Compound  Space group  Theory  Vacuum work function [eV]
Zr2Nb6O(1 1 2) surface  #139  ML-r2SCAN  3.77
PbSn2Po3(0 0 1) surface  #139  ML-r2SCAN+rVV10  4.06